Machine-learning estimates, not calculations

Crystal & Symmetry & Case & Method & Result \\
\hline
Hf1 O4 Zr1 & Pc & Li replacing Zr next to a Cu interstitial (Li$_{Zr}$–Cu$_{i}$), ordered arrangement of the alloy atoms & surrogate HSE06 hybrid DFT & complex binding energy for (Li$_{Zr}$-Cu$_{i}$)$^{×}$ from Li$_{Zr}$′′ + Cu$_{i}^{••}$ (energy released on pairing) 2.28 eV \\
zinc-blende SiGe & - & B replacing Ge next to Co replacing Ge (BGe–CoGe), ordered arrangement of the alloy atoms & ML-predicted HSE06 hybrid DFT & complex binding energy for (B$_{Ge}$-Co$_{Ge}$)′ from B$_{Ge}$′ + Co$_{Ge}^{×}$ (energy released on pairing) 0.07 eV \\
A-type La$_2$O$_3$ & - & Nb replacing La next to Y replacing La (NbLa–YLa) & ML-predicted HSE06 hybrid DFT & complex binding energy for (Nb$_{La}$-Y$_{La}$)$^{••}$ from Nb$_{La}^{••}$ + Y$_{La}^{×}$ (energy released on pairing) 0.25 eV \\
wurtzite GaN & P6$_3$mc & F interstitial next to a native Ga interstitial (F$_{i}$–Ga$_{i}$) & surrogate HSE06 hybrid DFT & complex binding energy for (F$_{i}$-Ga$_{i}$)$^{••}$ from F$_{i}$′ + Ga$_{i}^{•••}$ (energy released on pairing) 2.25 eV \\
rhombohedral LaAlO$_3$ & R$\bar{3}$c & Mg replacing Al next to a Fe interstitial (Mg$_{Al}$–Fe$_{i}$) & ML-estimated HSE06 hybrid DFT & complex binding energy for (Mg$_{Al}$-Fe$_{i}$)$^{×}$ from Mg$_{Al}$′ + Fe$_{i}^{•}$ (energy released on pairing) 0.41 eV \\
beta-Si$_3$N$_4$ & P6$_3$/m & Be replacing Si next to Ge replacing Si (BeSi–GeSi) & ML-estimated HSE06 hybrid DFT & complex binding energy for (Be$_{Si}$-Ge$_{Si}$)′′ from Be$_{Si}$′′ + Ge$_{Si}^{×}$ (energy released on pairing) 0.02 eV \\
baddeleyite (ZrO$_2$) & - & Be replacing Zr next to Cu replacing Zr (BeZr–CuZr) & ML-estimated HSE06 hybrid DFT & complex binding energy for E$_F$ = E$_v$ + E$_g$/2 (energy released on pairing) -0.04 eV \\
Ga1 In1 O4 Zn1 & P2/m & Ge replacing Ga next to Si replacing Zn (GeGa–SiZn), ordered arrangement of the alloy atoms & estimated HSE06 hybrid DFT & complex binding energy for neutral defects (energy released on pairing) -0.67 eV \\
cubic Y$_2$O$_3$ & - & B replacing Y next to Hf replacing Y (BY–HfY) & ML-HSE06 hybrid DFT & complex binding energy for (B$_{Y}$-Hf$_{Y}$)′′ from B$_{Y}$′′ + Hf$_{Y}^{×}$ (energy released on pairing) 0.66 eV \\
m-HfO$_2$ & - & Hf vacancy next to a native O interstitial (V$_{Hf}$–O$_{i}$) & ML-predicted HSE06 hybrid DFT & complex binding energy for (V$_{Hf}$-O$_{i}$)′′′′ from V$_{Hf}$′′′′ + O$_{i}^{×}$ (energy released on pairing) 1.27 eV \\
3C-SiC & - & Mn on C's site next to Pt on Si's site & ML-HSE06 hybrid DFT & complex binding energy for (Mn$_{C}$-Pt$_{Si}$)$^{×}$ from Mn$_{C}^{•}$ + Pt$_{Si}$′ (energy released on pairing) 2.07 eV \\
α-BeO & - & Ge replacing Be next to Ta replacing Be (GeBe–TaBe) & ML-HSE06 hybrid DFT & complex binding energy for (Ge$_{Be}$-Ta$_{Be}$)′′′ from Ge$_{Be}$′′ + Ta$_{Be}$′ (energy released on pairing) 1.14 eV \\
2H-MoS$_2$ & - & Ge replacing Mo next to Si replacing Mo (GeMo–SiMo) & estimated HSE06 hybrid DFT & complex binding energy for n-type limit, E$_F$ = E$_c$ (energy released on pairing) -1.05 eV \\
c-In$_2$O$_3$ & - & As replacing O next to Ta replacing In (AsO–TaIn) & surrogate HSE06 hybrid DFT & complex binding energy for (As$_{O}$-Ta$_{In}$)$^{•••••}$ from As$_{O}^{•••}$ + Ta$_{In}^{••}$ (energy released on pairing) -1.5 eV \\
diamond cubic Si & Fd$\bar{3}$m & Pd at a substitutional site next to a Ni interstitial (Pd$_{Si}$–Ni$_{i}$) & ML-estimated HSE06 hybrid DFT & complex binding energy for (Pd$_{Si}$-Ni$_{i}$)′ from Pd$_{Si}$′ + Ni$_{i}^{×}$ (energy released on pairing) 0.53 eV \\
BN & F-43m & Sc on B's site next to Se on N's site & ML-HSE06 hybrid DFT & complex binding energy for E$_F$ = E$_v$ + E$_g$/2 (energy released on pairing) -0.26 eV \\